- Ta4Ti3PdRu3 (space group P-3m1), (10-11) surface: ML-r2SCAN meta-GGA E_vac − E_F 3.8 eV
- rhombohedral LaAlO3 (0001)/Bi2GeO5 (100) junction, lattice match 3: ML-r²SCAN+rVV10 with HSE06 band edges valence band discontinuity ΔE_v (positive if higher in LaAlO3) -0.1 eV